Estimated by a model fitted to DFT

| Formula | Symmetry | Case | Method | Remark | Result |
|---|---|---|---|---|---|
| rutile GeO2 | P42/mnm | Ga on Ge's site next to Zr on Ge's site | ML-estimated HSE06 | - | binding energy (positive if they attract) (Fermi level at the valence band's top) 0.11 eV |
| HfO2 | Pca21 | La on Hf's site next to Lu on Hf's site | ML-predicted HSE06 | shallow levels aren't counted | transition level above valence band (+2/+1) 0.42 eV |